Properties predicted by machine learning for known or invented materials:

Compound & Theory & Remark & Result \\
\hline
Ba$_{0.5}$Sr$_{0.5}$Hf$_{0.25}$Sn$_{0.75}$O$_{3}$/PbZr$_{x}$Ti$_{1-x}$O$_{3}$ (x = 0.25) (substrate: BaGeO$_{3}$(001)) & an ML model of a dielectric-dependent hybrid+SOC & this method failed a lab check & VBO (Ba$_{0.5}$Sr$_{0.5}$Hf$_{0.25}$Sn$_{0.75}$O$_{3}$ − PbZr$_{0.25}$Ti$_{0.75}$O$_{3}$) -1.6 eV \\
β-(Al$_{x}$Ga$_{1-x}$)$_{2}$O$_{3}$ (x = 0.75)/β-Al$_{0.75}$In$_{0.5}$Ga$_{0.75}$O$_{3}$ (substrate: β-InGaO$_{3}$(010)) & an ML model of a dielectric-dependent hybrid+SOC & this method failed a lab check & VBO (β-Al$_{1.5}$Ga$_{0.5}$O$_{3}$ − β-Al$_{0.75}$In$_{0.5}$Ga$_{0.75}$O$_{3}$) -0.1 eV \\
CaSn$_{x}$Ti$_{1-x}$O$_{3}$ (x = 0.75)/LaGa$_{x}$Sc$_{1-x}$O$_{3}$ (x = 0.75) (substrate: LaScO$_{3}$(001)) & an ML model of a dielectric-dependent hybrid+SOC & this method failed a lab check & VBO (CaSn$_{0.75}$Ti$_{0.25}$O$_{3}$ − LaGa$_{0.75}$Sc$_{0.25}$O$_{3}$) -0.4 eV \\
KSbO$_{3}$/Ca$_{0.5}$Pb$_{0.5}$Sn$_{0.75}$Ge$_{0.25}$O$_{3}$ (substrate: K$_{0.5}$Ag$_{0.5}$TaO$_{3}$(001)) & an ML model of a dielectric-dependent hybrid+SOC & this method failed a lab check & VBO (KSbO$_{3}$ − Ca$_{0.5}$Pb$_{0.5}$Sn$_{0.75}$Ge$_{0.25}$O$_{3}$) -1.2 eV \\
BiGaO$_{3}$/Sr$_{x}$Pb$_{1-x}$TiO$_{3}$ (x = 0.5) (substrate: K$_{0.5}$Ag$_{0.5}$NbO$_{3}$(001)) & an ML model of a dielectric-dependent hybrid+SOC & this method failed a lab check & VBO (BiGaO$_{3}$ − Sr$_{0.5}$Pb$_{0.5}$TiO$_{3}$) -0.1 eV \\
SrZr0.25Sn0.75O3/NaTaO3 on SrZr0.5Ti0.5O3(001) & an ML model of a dielectric-dependent hybrid+SOC & this method failed a lab check & VBO (SrZr$_{0.25}$Sn$_{0.75}$O$_{3}$ − NaTaO$_{3}$) -0.5 eV \\
LaScO3/La0.5Bi0.5Al0.25Sc0.75O3 on PrScO3(001) & an ML model of a dielectric-dependent hybrid+SOC & this method failed a lab check & VBO (LaScO$_{3}$ − La$_{0.5}$Bi$_{0.5}$Al$_{0.25}$Sc$_{0.75}$O$_{3}$) -0.7 eV \\
β-(In$_{x}$Ga$_{1-x}$)$_{2}$O$_{3}$ (x = 0.25)/β-Al$_{1.25}$In$_{0.25}$Ga$_{0.5}$O$_{3}$ (substrate: β-Al$_{1.25}$In$_{0.25}$Ga$_{0.5}$O$_{3}$(010)) & an ML model of a dielectric-dependent hybrid+SOC & this method failed a lab check & VBO (β-In$_{0.5}$Ga$_{1.5}$O$_{3}$ − β-Al$_{1.25}$In$_{0.25}$Ga$_{0.5}$O$_{3}$) 0.2 eV \\
SrSnO$_{3}$/BiInO$_{3}$ (substrate: KTa$_{0.75}$Nb$_{0.25}$O$_{3}$(001)) & an ML model of a dielectric-dependent hybrid+SOC & this method failed a lab check & VBO (SrSnO$_{3}$ − BiInO$_{3}$) -1.5 eV \\
K$_{x}$Ag$_{1-x}$NbO$_{3}$ (x = 0.5)/SrSnO$_{3}$ (substrate: K$_{0.5}$Na$_{0.5}$NbO$_{3}$(001)) & an ML model of a dielectric-dependent hybrid+SOC & this method failed a lab check & VBO (K$_{0.5}$Ag$_{0.5}$NbO$_{3}$ − SrSnO$_{3}$) 1.1 eV \\
β-Al$_{1.25}$In$_{0.25}$Ga$_{0.5}$O$_{3}$/β-AlIn$_{x}$Ga$_{1-x}$O$_{3}$ (x = 0.25) (substrate: β-Ga$_{2}$O$_{3}$(001)) & an ML model of a dielectric-dependent hybrid+SOC & this method failed a lab check & VBO (β-Al$_{1.25}$In$_{0.25}$Ga$_{0.5}$O$_{3}$ − β-AlIn$_{0.25}$Ga$_{0.75}$O$_{3}$) -0.1 eV \\
SrSn₀.₇₅Ge₀.₂₅O₃–BiAl₀.₇₅Sc₀.₂₅O₃ heterointerface grown on SrTiO₃(001) & an ML model of a dielectric-dependent hybrid+SOC & this method failed a lab check & VBO (SrSn$_{0.75}$Ge$_{0.25}$O$_{3}$ − BiAl$_{0.75}$Sc$_{0.25}$O$_{3}$) -1.3 eV \\
Ba$_{0.5}$Sr$_{0.5}$Sn$_{0.5}$Ge$_{0.5}$O$_{3}$/Y$_{x}$Bi$_{1-x}$GaO$_{3}$ (x = 0.5) (substrate: KNbO$_{3}$(001)) & an ML model of a dielectric-dependent hybrid+SOC & this method failed a lab check & VBO (Ba$_{0.5}$Sr$_{0.5}$Sn$_{0.5}$Ge$_{0.5}$O$_{3}$ − Y$_{0.5}$Bi$_{0.5}$GaO$_{3}$) -1.2 eV \\
LaScO$_{3}$/SrHf$_{x}$Sn$_{1-x}$O$_{3}$ (x = 0.75) (substrate: LaSc$_{0.25}$In$_{0.75}$O$_{3}$(001)) & an ML model of a dielectric-dependent hybrid+SOC & this method failed a lab check & VBO (LaScO$_{3}$ − SrHf$_{0.75}$Sn$_{0.25}$O$_{3}$) 0.6 eV \\
β-AlGaO$_{3}$/β-(Al$_{x}$In$_{1-x}$)$_{2}$O$_{3}$ (x = 0.75) (substrate: β-Al$_{0.75}$Ga$_{1.25}$O$_{3}$(001)) & an ML model of a dielectric-dependent hybrid+SOC & this method failed a lab check & VBO (β-AlGaO$_{3}$ − β-Al$_{1.5}$In$_{0.5}$O$_{3}$) 0.0 eV \\
LaGaO3/BiInO3 on LaAl0.25Sc0.75O3(001) & an ML model of a dielectric-dependent hybrid+SOC & this method failed a lab check & VBO (LaGaO$_{3}$ − BiInO$_{3}$) -0.9 eV \\
β-Al$_{0.75}$In$_{0.5}$Ga$_{0.75}$O$_{3}$/β-(Al$_{x}$Ga$_{1-x}$)$_{2}$O$_{3}$ (x = 0.125) (substrate: β-Al$_{0.75}$In$_{0.5}$Ga$_{0.75}$O$_{3}$(−201)) & an ML model of a dielectric-dependent hybrid+SOC & this method failed a lab check & VBO (β-Al$_{0.75}$In$_{0.5}$Ga$_{0.75}$O$_{3}$ − β-Al$_{0.25}$Ga$_{1.75}$O$_{3}$) 0.2 eV \\
β-Al$_{1.25}$In$_{0.5}$Ga$_{0.25}$O$_{3}$/β-Al$_{0.25}$In$_{0.25}$Ga$_{1.5}$O$_{3}$ (substrate: β-AlGaO$_{3}$(010)) & an ML model of a dielectric-dependent hybrid+SOC & this method failed a lab check & VBO (β-Al$_{1.25}$In$_{0.5}$Ga$_{0.25}$O$_{3}$ − β-Al$_{0.25}$In$_{0.25}$Ga$_{1.5}$O$_{3}$) -0.1 eV \\
β-Al$_{0.25}$In$_{0.25}$Ga$_{1.5}$O$_{3}$/β-(In$_{x}$Ga$_{1-x}$)$_{2}$O$_{3}$ (x = 0.125) (substrate: β-Al$_{0.75}$Ga$_{1.25}$O$_{3}$(001)) & an ML model of a dielectric-dependent hybrid+SOC & this method failed a lab check & VBO (β-Al$_{0.25}$In$_{0.25}$Ga$_{1.5}$O$_{3}$ − β-In$_{0.25}$Ga$_{1.75}$O$_{3}$) 0.0 eV \\
LaScO$_{3}$/La$_{x}$Bi$_{1-x}$ScO$_{3}$ (x = 0.5) (substrate: BaZr$_{0.25}$Ti$_{0.75}$O$_{3}$(001)) & an ML model of a dielectric-dependent hybrid+SOC & this method failed a lab check & VBO (LaScO$_{3}$ − La$_{0.5}$Bi$_{0.5}$ScO$_{3}$) -0.8 eV \\
β-Al$_{x}$In$_{1-x}$GaO$_{3}$ (x = 0.75)/β-Al$_{1.5}$In$_{0.25}$Ga$_{0.25}$O$_{3}$ (substrate: β-Al$_{0.5}$In$_{0.25}$Ga$_{1.25}$O$_{3}$(−201)) & an ML model of a dielectric-dependent hybrid+SOC & this method failed a lab check & VBO (β-Al$_{0.75}$In$_{0.25}$GaO$_{3}$ − β-Al$_{1.5}$In$_{0.25}$Ga$_{0.25}$O$_{3}$) 0.3 eV \\
Sr$_{x}$Ca$_{1-x}$SnO$_{3}$ (x = 0.5)/NaTa$_{x}$Sb$_{1-x}$O$_{3}$ (x = 0.5) (substrate: AgNbO$_{3}$(001)) & an ML model of a dielectric-dependent hybrid+SOC & this method failed a lab check & VBO (Sr$_{0.5}$Ca$_{0.5}$SnO$_{3}$ − NaTa$_{0.5}$Sb$_{0.5}$O$_{3}$) -0.1 eV \\
SrSn$_{x}$Ti$_{1-x}$O$_{3}$ (x = 0.25)/La$_{x}$Bi$_{1-x}$GaO$_{3}$ (x = 0.5) (substrate: SrTiO$_{3}$(001)) & an ML model of a dielectric-dependent hybrid+SOC & this method failed a lab check & VBO (SrSn$_{0.25}$Ti$_{0.75}$O$_{3}$ − La$_{0.5}$Bi$_{0.5}$GaO$_{3}$) -0.7 eV \\
NaTaO$_{3}$/K$_{x}$Na$_{1-x}$NbO$_{3}$ (x = 0.5) (substrate: PrScO$_{3}$(001)) & an ML model of a dielectric-dependent hybrid+SOC & this method failed a lab check & VBO (NaTaO$_{3}$ − K$_{0.5}$Na$_{0.5}$NbO$_{3}$) -0.2 eV \\